Approximate values from a learned model.

Within ML-r2SCAN meta-GGA, KPuHfTlS2 (Immm) is found to have a plasma energy of 1.97 eV.